Surrogate-model predictions for possibly hypothetical materials

[ML-r²SCAN] crystalline Ti3Os deposited on amorphous Al2O3 (remark: a learned potential made the glass; this method failed a lab check): effective work function = 3.9 eV
[ML-r²SCAN] largely disordered PbZn deposited on amorphous SiO2 (remark: a learned potential made the glass; this method failed a lab check): effective work function = 3.9 eV
[ML-r²SCAN] Cd3Ba deposited on amorphous SiO2 (remark: a learned potential made the glass; this method failed a lab check): effective work function = 3.0 eV
[ML-r²SCAN] crystalline Ti3TaN4 deposited on amorphous SiO2 (remark: a learned potential made the glass; this method failed a lab check): effective work function = 3.5 eV
[ML-r²SCAN] TcSi deposited on amorphous HfO2 (remark: a learned potential made the glass; this method failed a lab check): effective work function = 4.1 eV
[ML-r²SCAN] largely disordered BeHf on amorphous HfO2 with 2 O/nm² between them (remark: a learned potential made the glass; this method failed a lab check): effective work function = 3.5 eV
[ML-r²SCAN] NiSr deposited on amorphous HfO2 (remark: a learned potential made the glass; this method failed a lab check): effective work function = 3.3 eV
[ML-r²SCAN] Mn3Ir deposited on amorphous HfO2 (remark: a learned potential made the glass; this method failed a lab check): effective work function = 4.2 eV
[ML-r²SCAN] W3Au on amorphous SiO2 (remark: a learned potential made the glass; this method failed a lab check): effective work function = 4.4 eV
[ML-r²SCAN] In3Hf deposited on amorphous ZrO2 (remark: a learned potential made the glass; this method failed a lab check): effective work function = 3.9 eV
[ML-r²SCAN] CdNi on amorphous ZrO2 (remark: a learned potential made the glass; this method failed a lab check): effective work function = 3.9 eV
[ML-r²SCAN] NbRe deposited on amorphous ZrO2, interfacial oxygen 4.5 nm⁻² (remark: a learned potential made the glass; this method failed a lab check): effective work function = 4.1 eV
[ML-r²SCAN] crystalline Ni3Ru on amorphous ZrO2 with 7 O/nm² between them (remark: a learned potential made the glass; this method failed a lab check): effective work function = 5.5 eV
[ML-r²SCAN] Be3Mo deposited on amorphous ZrO2 (remark: a learned potential made the glass; this method failed a lab check): effective work function = 3.8 eV
[ML-r²SCAN] Co3Pb deposited on amorphous HfO2 (remark: a learned potential made the glass; this method failed a lab check): effective work function = 4.3 eV
[ML-r²SCAN] crystalline ZrCdC2 on amorphous HfO2 with 4.5 O/nm² between them (remark: a learned potential made the glass; this method failed a lab check): effective work function = 3.8 eV
[ML-r²SCAN] BeZr deposited on amorphous Al2O3 (remark: a learned potential made the glass; this method failed a lab check): effective work function = 3.6 eV
[ML-r²SCAN] Sc3Zn deposited on amorphous HfO2 (remark: a learned potential made the glass; this method failed a lab check): effective work function = 3.4 eV
[ML-r²SCAN] BeHf deposited on amorphous SiO2 (remark: a learned potential made the glass; this method failed a lab check): effective work function = 3.7 eV
[ML-r²SCAN] CuOs deposited on amorphous HfO2 (remark: a learned potential made the glass; this method failed a lab check): effective work function = 4.1 eV
[ML-r²SCAN] Cd3Os on amorphous ZrO2 (remark: a learned potential made the glass; this method failed a lab check): effective work function = 3.9 eV
[ML-r²SCAN] crystalline Mo3Ti on amorphous HfO2 (remark: a learned potential made the glass; this method failed a lab check): effective work function = 3.9 eV
[ML-r²SCAN] Os3Ti deposited on amorphous Al2O3 (remark: a learned potential made the glass; this method failed a lab check): effective work function = 4.3 eV
[ML-r²SCAN] In3Hf deposited on amorphous SiO2 (remark: a learned potential made the glass; this method failed a lab check): effective work function = 4.2 eV